crystalline TaAlN₂ on top of amorphous HfO₂, with 7 O/nm² at the interface / ML-DFT-r2SCAN (remark: a learned potential made the glass; this method failed a lab check) / effective work function 4.38 eV